Compound  Theory  Work per unit area to rigidly separate the interface [J/m2]
single-layer PtS₂ supported on TiC(100)  ML-r2SCAN+rVV10  0.69
single-layer SnS supported on TiTe₂  ML-r2SCAN+rVV10  0.33